Machine-learned estimates follow: all values approximate what the named method would give, and none is a calculation or measurement. Some random noise has been added.

At the estimated HSE06 level, the E$_{bind}$ (neutral pair from neutral constituents, positive if bound) for a substitutional carbon atom adjacent to a substitutional magnesium atom in diamond-cubic germanium (Fd-3m) is about 0.9 eV.
The incremental binding energy (separate cluster and interstitial minus the combined complex, all neutral) for the F_i defect bound to the vacancy-dopant cluster ZnV in Si-I, according to estimated HSE06, is 2.8 eV.
In the case of a pair made of Mn at a substitutional site and Zr at an interstitial site in Si-I, the complex binding energy (positive = bound) for neutral pair from neutral constituents from estimated HSE06 is 2.82 eV.
The estimated HSE06 value of the binding energy (positive if they attract) (between neutral defects) for Cd on Si's site next to Ru on Ge's site in zinc-blende SiGe (F-43m, an ordered alloy) is 0.13 eV.
In estimated HSE06, the binding energy (neutral defects, > 0 is attractive) associated with a Br–Fe defect pair (Br_Si–Fe_Ge) in zincblende Si0.5Ge0.5 (No. 216, chemically ordered alloy) is about 2.1 eV.
Within the estimated HSE06 approximation, the capture energy (drop in energy on adding one neutral interstitial to the neutral cluster) for α-germanium containing palladium at an interstitial site attached to the dopant-decorated vacancy Ga4V takes the value 2.97 eV.
The estimated HSE06 functional places the association energy (> 0 is attractive) for neutral defects for the N$_{Si}$–Cd$_{Si}$ center in zinc blende Si$_{0.5}$Ge$_{0.5}$ (ordered alloy) at about 1.1 eV.
The binding energy (positive if they attract) (between neutral defects) for a complex of vanadium on the germanium site and boron on the germanium site in zincblende SiGe (ordered mixed crystal), according to estimated HSE06, is 0.8 eV.
The binding energy of the added interstitial for silver at an interstitial site attached to a cluster of two N substituted next to a vacancy in diamond cubic silicon (Fd-3m) (remark: all defects neutral), according to estimated HSE06, is about 3.83 eV.
For a Pd–Cr defect pair (Pd_i–Cr_Ge) in α-Ge, the binding energy of the complex (neutral pair from neutral constituents, positive if bound) at the estimated HSE06 level of theory is 1.4 eV.
When a cluster of four C substituted next to a vacancy in silicon (Si) is treated with estimated HSE06, the vacancy-dopant cluster binding energy (amount by which the neutral cluster lies below all its isolated neutral parts) is 2.09 eV.
Estimated HSE06 puts the neutral-interstitial binding energy for diamond cubic Si (Fd-3m) containing one chromium atom in an interstitial position attached to the dopant-decorated vacancy BeV at 2.3 eV.
The binding energy Eb for neutral pair from neutral constituents (energy released on pairing) that estimated HSE06 assigns to N on Si's site next to interstitial Fe in diamond cubic Si (Fd-3m) is 2.0 eV.
For a Co_i-Zn_i pair in zinc-blende Si0.5Ge0.5 (atomically ordered alloy), the estimated HSE06 complex binding energy for neutral defects (positive = bound) is 1.40 eV.
